Estimates from a network trained on simulations for known or invented materials (not first-principles results).

Compound; Symmetry; System; Functional; Remark; Result
CoAl(110)/pseudobrookite-structured Ta3N5(011); -; -; ML-r²SCAN+rVV10 with HSE06 band edges; -; n-type SBH 0.19 eV
amorphous B0.5Si0.5N1.17 on monolayer WSe2; -; -; ML-r²SCAN with hybrid band edges; "a learned potential made the glass; this method failed a lab check"; conduction band offset E_c(B0.5Si0.5N1.17) − E_c(WSe2) 1.46 eV
Cu2AuZn; P4/mmm; -; ML-r2SCAN; -; intraband plasma frequency 8.42 eV
MoSnTi; I4/mmm; -; ML-r2SCAN; -; intraband plasma frequency 3.27 eV
Y4Al2O9; P21/c; interstitial Fe, in the growth that favours it most; ML-r²SCAN with HSE06 band edges; further charges may be stable; energy of defect formation with the Fermi level at the gap centre 1.72 eV
Ca5Sb2SiSn; Cmce; -; ML-r²SCAN+rVV10; -; ΔH_f -0.92 eV/atom
a-Se0.53Ge0.26As0.21; -; -; an ML model of a learned potential; -; mass density ρ_m 4.27 g/cm³
NbCr2Ni2Se7; Pnma; -; ML-r2SCAN; -; bulk elastic modulus 56 GPa